Surrogate-model predictions

| formula | space group | case | functional | remark | result |
|---|---|---|---|---|---|
| monoclinic HfO2 | P21/c | V_Hf vacancy beside yttrium on the hafnium site | surrogate HSE06 | - | energy lowering upon pairing, Y_Hf(-1) + v_Hf(0) → Y_Hf–v_Hf(-1) 0.32 eV |
| wurtzite AlN | - | interstitial Be and the C interstitial on neighbouring sites | ML-estimated HSE06 | - | binding energy for all-neutral constituents 4.57 eV |
| bulk 2H-MoS2 | - | nearest-neighbor pair of an extra, interstitial Fe atom and a Ge_Mo substitution | ML-predicted HSE06 | shallow levels aren't counted | energy of the +1/0 transition above the valence band top 0.08 eV |
| quartz (SiO2) | P3221 | Ga on Si's site next to I on O's site | estimated HSE06 | - | defect-pair binding energy for Ga_Si(-1) + I_O(+1) → Ga_Si–I_O(0) 1.98 eV |
| 4H-SiC | - | Si_C-Sn_C complex | ML-estimated HSE06 | - | binding energy with the Fermi level at the valence band's top 0.63 eV |
| diamond cubic Si | Fd-3m | Ge on Si's site next to interstitial K | ML-HSE06 | - | charge-neutral pair binding energy 0.05 eV |
| alpha-Al2O3 | - | single Al vacancy and the Al monovacancy on neighbouring sites | ML-HSE06 | shallow levels aren't counted | 0/-1 thermodynamic level (from VBM) 1.6 eV |
| HfSiO4 | I41/amd | interstitial F and N substituting for O side by side | estimated HSE06 | shallow levels aren't counted | ε(+4/+3) referenced to the valence band edge 1.07 eV |
| zinc-blende CdTe | - | In on the Cd site next to a Ti_Cd substitution | surrogate HSE06 | - | binding energy (positive if they attract) (In_Cd(+1) + Ti_Cd(+1) → In_Cd–Ti_Cd(+2)) -0.2 eV |
| zinc-blende GaAs | F-43m | one Mn atom in an interstitial position paired with one Sc atom in place of a host Ga atom at nearest-neighbour distance | ML-predicted HSE06 | - | binding energy (positive if they attract) (Sc_Ga(0) + Mn_i(+1) → Sc_Ga–Mn_i(+1)) 0.27 eV |
| diamond | - | interstitial Li atom in the first coordination shell of a vacancy on the C sublattice | ML-predicted HSE06 | - | binding energy of the +1 complex 3.34 eV |
| zinc-blende GaSb | - | hafnium at a gallium site next to a H_i interstitial | ML-HSE06 | - | binding energy in the neutral charge state 1.26 eV |
| wurtzite GaN | - | Ti on Ga's site next to interstitial Cr | ML-predicted HSE06 | shallow levels aren't counted | ε(+2/+1) referenced to the valence band edge 1.9 eV |
| SiGe, ordered as zinc blende (the real alloy is random) | - | Be_Si-V_Ge complex | ML-HSE06 | - | binding energy for all-neutral constituents 1.14 eV |
| monoclinic Ga2O3 | - | Si_O-Zr_Ga pair | ML-estimated HSE06 | shallow levels aren't counted | charge transition level (+5/+3) below the conduction band minimum 2.31 eV |
| bromellite (BeO) | - | Se atom occupying an O site beside Fe in place of one Be atom | ML-estimated HSE06 | shallow levels aren't counted | transition level above valence band (0/-1) 7.34 eV |
| bixbyite In2O3 | Ia-3 | Cu_In-Li_In complex | ML-estimated HSE06 | shallow levels aren't counted | transition level for +1/0 relative to the VBM 0.54 eV |
| Si2N2O | Cmc21 | O substituting for N paired with an extra, interstitial Cr atom | ML-predicted HSE06 | shallow levels aren't counted | transition level for +2/+1 relative to the VBM 1.85 eV |
| InGaAs2 | P-4m2 | migration of interstitial Mn, ordered zinc-blende, charge +3 | ML-estimated HSE06 | - | migration energy 0.92 eV |
| monoclinic ZrO2 | - | Li at an interstitial site in the first coordination shell of one C atom in an interstitial position | ML-predicted HSE06 | - | binding energy (Fermi level at the host's own trapped hole's level) -0.3 eV |
| GeO2 | P42/mnm | gallium migration by the interstitial mechanism, rutile, charge +3 | estimated r2SCAN | - | migration barrier 0.29 eV |
| rock-salt MgO | - | substitutional B on the Mg sublattice next to a Ni interstitial | ML-HSE06 | - | energy gain upon B_Mg(+1) + Ni_i(+3) → B_Mg–Ni_i(+4) 0.3 eV |
| 2H-WS2 | P63/mmc | Ga on S's site next to Ga on W's site | ML-predicted HSE06 | - | Fermi-level-dependent binding energy at the conduction band's bottom -0.29 eV |
| β-Si3N4 | - | O_N-Sb_Si complex | ML-HSE06 | - | charge-conserving binding energy for O_N(-3) + Sb_Si(-1) → O_N–Sb_Si(-4) 0.84 eV |